gallium(II) sulfide(0001) slab (space group R-3m, rhombohedral)
functional: ML-r²SCAN+rVV10
ionization energy: 6.19 eV

BiSeI (space group P3m1), (11-20) surface
functional: ML-r²SCAN+D4
ionization energy: 5.72 eV

Be2SnAlSiN5 (space group C222), (110) surface
functional: ML-r2SCAN
ionization energy: 5.73 eV

cadmium beryllium sulfide (CdBe2S3) (space group Cmc2_1, orthorhombic), (110) face
functional: ML-r²SCAN+rVV10
ionization energy: 6.67 eV

K3PS4 (space group P-421c), (100) surface
functional: ML-r2SCAN
ionization energy: 4.98 eV

Sr2ScWO6 (space group P21/c), (010) surface
functional: ML-r2SCAN
ionization energy: 3.59 eV

As3 Cd1 In1 Si1(110) slab (space group P2_1, monoclinic)
functional: ML-r2SCAN
ionization energy: 5.21 eV

Cu1 O6 Te1 Zn2(112) slab (space group P2_1/c, monoclinic)
functional: ML-r2SCAN
ionization energy: 6.61 eV

silver tantalate(010) slab (space group Pnma, orthorhombic)
functional: ML-r2SCAN
ionization energy: 5.69 eV

lithium tantalum niobium sulfide (Li6TaNbS8) (space group P2_1/c, monoclinic), (100) face
functional: ML-r²SCAN+rVV10
ionization energy: 5.81 eV

Ge3 N5 Sc1(10-11) slab (space group P6_3/mmc, hexagonal)
functional: ML-r2SCAN
ionization energy: 5.37 eV

Cu6 Ga2 Ge3 Mg4 Se16(010) slab (space group P-1, triclinic)
functional: ML-r²SCAN+rVV10
ionization energy: 5.24 eV

sodium telluride (NaTe) (space group I4/mcm, tetragonal), (110) face
functional: ML-r2SCAN
ionization energy: 3.81 eV

barium palladium titanium oxide (Ba2PdTiO6) (space group C2, monoclinic), (131) face
functional: ML-r2SCAN
ionization energy: 5.44 eV

lithium vanadium bismuth oxide (LiV3Bi2O11) (space group P-4, tetragonal), (201) face
functional: ML-r²SCAN+U
ionization energy: 7.43 eV

Cu2SnO4 (space group P21212), (010) surface
functional: ML-r2SCAN
ionization energy: 6.08 eV